Formula; Symmetry; Functional; Elastic shear modulus [GPa]
Ca2Sn2Te; No. 127; ML-r2SCAN+rVV10; 19.0
MgSn18S41; No. 1; ML-r2SCAN+rVV10; 15.7
Sc4C2F; No. 19; ML-DFT (r2SCAN); 63
Ca3AgZr2; Cmmm; ML-DFT (r2SCAN); 20.1
KNaNdNbS5; No. 129; ML-r2SCAN+rVV10; 17.0
YZr8Al3GaN4; No. 47; ML-DFT (r2SCAN); 88
LiSb2TeSe3; No. 166; ML-r2SCAN+rVV10; 15.2
Co3CuAg2; No. 162; ML-DFT (r2SCAN); 50
yttrium orthoscandate (YScO3); No. 62; ML-r2SCAN+rVV10; 92
In2VS4(AsS4); No. 38; ML-DFT (r2SCAN); 10.3
Na5Li5Mg3Hg2Se10; No. 123; ML-DFT (r2SCAN); 18.7
aluminium oxyfluoride (AlOF); No. 14; ML-DFT (r2SCAN); 69
LaMgNTe; No. 129; ML-r2SCAN+rVV10; 31.9
Pd13Ga2; No. 2; ML-DFT (r2SCAN); 42.6
Hf2Ge3C2N4; No. 122; ML-DFT (PBEsol); 88
Mg20Ag3Sb4Ir; No. 216; ML-DFT (r2SCAN); 29.0
Y3Zn4Ga6Ni3; No. 31; ML-DFT (r2SCAN); 52
KPOF5; No. 2; ML-r2SCAN+rVV10; 9.5
YTaRuPtGa2; No. 31; ML-DFT (r2SCAN); 61
Mg8In7Si8Pd; No. 41; ML-DFT (r2SCAN); 25.8
Ca2Sc2Sn2O; No. 139; ML-DFT (r2SCAN); 42.9
GaCo7Ni14OsPt9; Pmma; ML-DFT (r2SCAN); 96
CrZr2N3; Immm; ML-DFT (PBEsol); 159
Ti3MoCo2Sc4; Pmm2; ML-DFT (r2SCAN); 34.6
La2Cu3AgSn4; No. 115; ML-DFT (r2SCAN); 34.9
Cr2Pt2S11; No. 59; ML-r2SCAN+U+rVV10; 22.1
KAgRu2O8; C2/m; ML-DFT (r2SCAN); 9.7
ReO3-type aluminum trifluoride; -; ML-DFT (r2SCAN); 85
Cu2Fe2O5; Pna21; ML-r2SCAN+U; 56
Cr2Fe3Pd30W5; No. 123; ML-DFT (r2SCAN); 84
LiSrIn2AlN4; P42/m; ML-r2SCAN+rVV10; 59
Sr4La4Hf9Zr3; No. 63; ML-DFT (r2SCAN); 21.1